# Learned estimates of DFT results for materials that may not exist (not calculations)

Formula & Space group & Case & Functional & Remark & Result \\
\hline
Hf6AuSn & Pm-3 & - & ML-r2SCAN & - & bulk modulus 126 GPa \\
Ca3TiCu10Pd6 & I4/mmm & Cu vacancy diffusion, path: the easiest & ML-r²SCAN on a learned potential's paths & - & migration barrier 0.7 eV \\
SrCa3Ta2N2O6 & P2 & - & ML-HSE06 & - & electronic permittivity 4.4 \\
ScGaTe3 & Pnma & - & ML-HSE06 & - & estimated band gap 1.3 eV \\
RbGaF4 & Fm-3m & - & ML-r2SCAN & - & bulk modulus 55 GPa \\
B2Se3 & I41md & - & ML-HSE06 & - & estimated band gap 2.6 eV \\
Ni12RhGa3 & P4/mmm & - & ML-HSE06 & - & estimated band gap 0.0 eV \\
a-Fe0.64Hf0.24C0.12 & - & - & ML-r2SCAN & a learned potential made the glass; the modulus is about 15% above a fully relaxed glass's & Young's modulus 135 GPa \\
non-crystalline In0.42Hf0.33Sn0.25O1.79 & - & - & ML-r²SCAN+rVV10 & a learned potential made the glass & Young's modulus 124 GPa \\
RuP2(101) grown on KTbS2(0001) & - & - & ML-r²SCAN+rVV10 & this method failed a lab check & work of separation 0.4 J/m² \\
K3TaTe2S2 & Fmm2 & - & ML-r²SCAN and r²SCAN+rVV10 & - & electronic permittivity 4.3 \\
Fe(110) grown on GaSb(110) & - & - & ML-r²SCAN+rVV10 & this method failed a lab check & work of separation 2.3 J/m² \\
PdSi/GaN(000-1) & - & - & ML-r2SCAN & - & interface energy 1.2 J/m² \\
FrRbS & Pnma & temperature: 300 & ML-r2SCAN & - & mean lattice thermal conductivity with one isotope of each element at 300 K by the Boltzmann equation in r2SCAN 0.5 W/(m K) \\
GaAs0.8125Sb0.1875/In0.0625Al0.9375As0.5625P0.4375 on GaAs(001) & - & - & ML-HSE06+SOC & this method failed a lab check & electron barrier from the first layer into the second -0.1 eV \\
P5Se7 & C2/m & - & ML-r²SCAN+rVV10 & - & shear modulus 11 GPa \\
non-crystalline TaSiScOxNy (Ta:Si:Sc = 45:38:17, O:N = 70:30) & - & - & ML-r2SCAN & a learned potential made the glass & formation energy -2.4 eV/atom \\
Ca3Ni4Lu2 & C2/m & - & ML-r2SCAN & - & plasma frequency 2.9 eV \\
Zr & P63/mmc & zinc dissolved at low concentration & ML-r2SCAN & - & heat of solution from its element -0.1 eV \\
Ca2Ni6GeC & R-3m & - & ML-LDA & - & estimated band gap 0.0 eV \\
Ag3CoF6(001) slab & P21/c & from the bulk band edges & ML-r²SCAN+U & - & ionization energy 6.8 eV \\
ordered GaSb0.75P0.25 & P-43m & (P_Sb + Sb_P) defect complex, charge: 0 & ML-r²SCAN+rVV10 & - & energy to exchange two nearby atoms -0.2 eV \\
β-(InxGa1−x)2O3 (x = 0.125)/β-AlxIn1−xGaO3 (x = 0.5) (substrate: β-Al0.25Ga1.75O3(−201)) & - & - & an ML model of a dielectric-dependent hybrid+SOC & this method failed a lab check & electron barrier from the first layer into the second 0.1 eV \\
Sc3Si5/CdSe(0001) & - & - & ML-r2SCAN & - & interface energy -0.8 J/m² \\